# Output of a DFT surrogate for known or invented materials

ML-r2SCAN meta-GGA run on GeMg₃Nb₁₂ (Pmmm) finished: interband ε2 (0.75 eV) = 72
ML-r2SCAN meta-GGA run on Ga₆Ir₁₂Pd₅SiZn₄ (R3̄m) finished: highest plasma frequency = 4.76 eV
ML-r2SCAN+rVV10 with HSE06 band edges run on CdAs₂(110) with a rhombohedral GeTe(112̄0) overlayer finished: conduction offset (film less substrate) = 0.21 eV
ML-r2SCAN+rVV10 run on AsCo₄Cr₂P₄ (Cmm2) finished: lead of parallel spins over the best other order = -13 meV per magnetic atom
ML-r2SCAN meta-GGA run on GaSr₂Zn₆ (P3̄m1) finished: plasmonic quality −ε1/ε2 at 633 nm = 0.99
ML-r2SCAN+U shifted to the HSE06 gap run on Al₂Ba₂CuF₁₄Hg (C2/c) finished: Abbe number = 94
ML-r2SCAN meta-GGA run on B₈HfNb₂Ta (P6/mmm) finished: predicted band gap with spin-orbit coupling = 0.01 eV
ML-r2SCAN meta-GGA run on Cs₆F₈Pb (R3̄) finished: predicted band gap with spin-orbit coupling = 4.90 eV
ML-r2SCAN meta-GGA run on GaGe₂Ru₅Sc₂ (P4/mbm) finished: daylight through a 10 nm film = 24.7 %
ML-r2SCAN meta-GGA run on LiNi₃O₆Zr (C2/c) finished: mean phonon frequency = 349 cm-1
ML-r2SCAN meta-GGA run on P₃S₄SeY₈ (R3̄m) finished: plasmonic quality −ε1/ε2 at 633 nm = 0.74
ML-r2SCAN meta-GGA run on MoRh3Ga2 (P4/mmm) finished: absorption of a small sphere in water (700 to 1350 nm) = 3.89 μm²/μm³